Surrogate-model predictions

crystalline InGaZnO4, with Ga and Zn ordered in rows, single Sn atom replacing Zn as a nearest neighbour of interstitial F by ML-predicted HSE06 (remark: shallow levels aren't counted) -> transition level above valence band (+2/+1) 0.13 eV
diamond cubic Si, substitutional chlorine on the silicon sublattice paired with strontium in place of one silicon atom by estimated HSE06 (remark: shallow levels aren't counted) -> transition level above valence band (0/-1) 1.08 eV
monoclinic ZrO2, Na_Zr substitutional defect paired with Hf on the Zr sublattice at nearest-neighbour distance by ML-estimated HSE06 -> binding energy (Fermi level at the conduction band's bottom) 0.04 eV
hafnon, HfSiO4, diffusing Re interstitials with charge +2 by ML-r2SCAN -> rate-limiting migration barrier 1.23 eV
3C-SiC (F-43m), nearest-neighbour pair of one Re atom in place of a host C atom and S at a site normally held by C by ML-predicted HSE06 -> complex binding energy for total charge +5 -2.21 eV
polar orthorhombic HfO2, Lu on Hf's site next to N on O's site by ML-estimated HSE06 -> neutral-state association energy 1.47 eV
MoS2, Ta interstitial carrying total charge +3, bulk 2H by estimated r2SCAN -> hopping barrier for long-range diffusion 1.46 eV
beta-Ga2O3 (C2/m), complex of substitutional Ca on the Ga sublattice and a Cu atom at an interstitial site by ML-HSE06 (remark: shallow levels aren't counted) -> +1/0 charge-state transition energy above the VBM 2.28 eV
theta-Al2O3, Lu on Al's site next to Mo on Al's site by ML-predicted HSE06 -> complex binding energy for total charge +2 0.07 eV
zinc-blende GaAs (F-43m), Ti substituting for Ga and interstitial Cl side by side by ML-estimated HSE06 (remark: shallow levels aren't counted) -> position of the +2/+1 level above the VBM 0.26 eV
bixbyite In2O3, H in interstitial configuration with charge +1 by estimated r2SCAN -> migration barrier 0.96 eV
tetragonal SnO, complex of a Na_Sn substitution and a Mn_i interstitial by surrogate HSE06 -> binding energy for all-neutral constituents 1.32 eV